crystal & space group & theory & formation enthalpy [eV/atom] \\
\hline
CsTaWO5F2 & P21 & ML-r2SCAN+rVV10 & -2.93 \\